| Compound | Method | Remark | Hole barrier from the first layer into the second [eV] |
|---|---|---|---|
| Al0.9375Ga0.0625P/In0.3125Al0.6875P on Si0.28125Ge0.71875(001) | ML-HSE06+SOC | this method failed a lab check | -0.06 |
| In0.4375Ga0.5625As0.25Sb0.75/MgS0.625Te0.375 on GaSb(001) | ML-HSE06+SOC | this method failed a lab check | 1.56 |
| In0.0625Al0.4375Ga0.5As/aluminum phosphide, pseudomorphic on GaP(110) | ML-HSE06+SOC | this method failed a lab check | 1.17 |
| Zn0.6875Mg0.3125O/Ga0.3125Al0.6875N, pseudomorphic on AlN(0001) | ML-HSE06+SOC | this method failed a lab check | 0.40 |
| In0.1875Ga0.8125As0.5P0.5/Ga0.6875In0.3125P, pseudomorphic on GaAs(001) | ML-HSE06+SOC | this method failed a lab check | 0.21 |
| Mg0.375Cd0.125Zn0.5O/In0.125Al0.4375Ga0.4375N, pseudomorphic on AlN(0001) | ML-HSE06+SOC | this method failed a lab check | -0.07 |
| Ga0.0625Al0.9375As/Ge0.96875Si0.03125, pseudomorphic on ZnSe0.9375Te0.0625(110) | ML-HSE06+SOC | this method failed a lab check | -1.22 |
| Zn0.375Cd0.625S0.0625Se0.9375/ZnS0.25Te0.75 on InP(110) | ML-HSE06+SOC | this method failed a lab check | -0.70 |
| Al0.6875In0.3125Sb/Cd0.875Mg0.125Se0.1875Te0.8125, pseudomorphic on Cd0.375Mg0.625Te(001) | ML-HSE06+SOC | this method failed a lab check | 0.70 |
| AlSb0.875As0.125/Al0.0625Ga0.9375As0.3125Sb0.6875, pseudomorphic on AlP0.0625Sb0.9375(001) | ML-HSE06+SOC | this method failed a lab check | -0.44 |
| In0.5625Al0.4375As0.3125P0.6875/Al0.3125In0.6875P, pseudomorphic on In0.625Al0.375As(001) | ML-HSE06+SOC | this method failed a lab check | 0.07 |
| In0.4375Al0.25Ga0.3125P/Al0.125Ga0.875As0.5P0.5, pseudomorphic on AlAs(001) | ML-HSE06+SOC | this method failed a lab check | -0.40 |
| In0.0625Al0.8125Ga0.125N/Al0.25Ga0.75N on In0.0625Ga0.9375N(0001) | ML-HSE06+SOC | this method failed a lab check | -0.27 |
| Cd0.5625Zn0.4375Se/Ga0.1875In0.8125P, pseudomorphic on InP(001) | ML-HSE06+SOC | this method failed a lab check | -0.41 |
| AlSb0.4375As0.5625/In0.5625Ga0.4375As0.8125P0.1875, pseudomorphic on GaAs(001) | ML-HSE06+SOC | this method failed a lab check | 0.07 |
| GaP0.8125As0.1875/Ga0.5Al0.5P, pseudomorphic on GaAs(110) | ML-HSE06+SOC | this method failed a lab check | 0.37 |
| Cd0.5625Zn0.4375Se/GaSb0.5As0.5, pseudomorphic on InP(001) | ML-HSE06+SOC | this method failed a lab check | -1.24 |
| Al0.25In0.75As/In0.5Al0.5As0.875Sb0.125, pseudomorphic on InP(001) | ML-HSE06+SOC | this method failed a lab check | 0.00 |
| Al0.875In0.125P/In0.125Al0.8125Ga0.0625P, pseudomorphic on Ge(110) | ML-HSE06+SOC | this method failed a lab check | -0.03 |
| Al0.375In0.625As/indium phosphide, pseudomorphic on In0.75Al0.25As(001) | ML-HSE06+SOC | this method failed a lab check | 0.19 |
| indium arsenide/Al0.875Ga0.125As0.625Sb0.375, pseudomorphic on InP(110) | ML-HSE06+SOC | this method failed a lab check | 0.21 |
| GaSb0.1875As0.8125/Zn0.3125Mg0.6875S0.5Se0.5, pseudomorphic on ZnSe(001) | ML-HSE06+SOC | this method failed a lab check | 2.09 |
| gallium antimonide/In0.0625Al0.9375As0.125Sb0.875, pseudomorphic on AlAs0.25Sb0.75(001) | ML-HSE06+SOC | this method failed a lab check | 0.48 |
| Cd0.4375Zn0.5625Se/Zn0.5625Mg0.4375S0.3125Se0.5Te0.1875, pseudomorphic on InP(001) | ML-HSE06+SOC | this method failed a lab check | 0.03 |
| Si0.96875Sn0.03125/Al0.75Ga0.25As on GaAs(110) | ML-HSE06+SOC | this method failed a lab check | 0.41 |
| Al0.8125Ga0.1875As0.625Sb0.375/Cd0.125Mg0.875S0.5Se0.5, pseudomorphic on CdS0.6875Se0.3125(110) | ML-HSE06+SOC | this method failed a lab check | 2.03 |
| Al0.1875Ga0.8125As0.6875P0.3125/Ge0.34375Si0.65625, pseudomorphic on Ge(110) | ML-HSE06+SOC | this method failed a lab check | -0.34 |
| Ga0.6875In0.3125N/In0.0625Al0.1875Ga0.75N, pseudomorphic on GaN(0001) | ML-HSE06+SOC | this method failed a lab check | 0.42 |
| GaSb0.5As0.5/Al0.0625In0.9375As, pseudomorphic on GaAs(001) | ML-HSE06+SOC | this method failed a lab check | 0.33 |
| Cd0.75Zn0.25Se/aluminum phosphide, pseudomorphic on InAs(001) | ML-HSE06+SOC | this method failed a lab check | -0.41 |
| In0.125Ga0.875As0.1875Sb0.8125/InAs0.8125Sb0.1875 on GaAs(001) | ML-HSE06+SOC | this method failed a lab check | 0.39 |
| In0.5625Ga0.4375As/Al0.9375Ga0.0625As0.3125P0.6875 on GaAs(110) | ML-HSE06+SOC | this method failed a lab check | 1.00 |